1. weberite-type TaSm₃O₇ [Cmcm, No. 63], neutral vacant oxygen site, O-rich conditions: ML-HSE06 E_f 6.26 eV